{"formula": "non-crystalline titanium strontium zirconium oxide (Sr/(Ti+Sr+Zr) = 0.37, Zr/(Ti+Sr+Zr) = 0.15)", "xc": "ML-r2SCAN+rVV10", "remark": "a learned potential made the glass", "Young's modulus E [GPa]": 85}
{"formula": "tetragonal CoPt(101) deposited on orthorhombic FeAl6(001)", "xc": "ML-r2SCAN+rVV10", "remark": "this method failed a lab check", "interface separation energy [J m-2]": 4.04}
{"formula": "ZrH on Si(111)", "xc": "ML-r2SCAN", "interfacial energy γ [J m-2]": -0.29}
{"formula": "CaGa2Te4", "sg": "Cccm, no. 66", "xc": "ML-r2SCAN", "remark": "without LO-TO splitting", "maximum zone-center phonon frequency (no LO-TO splitting) [cm-1]": 241}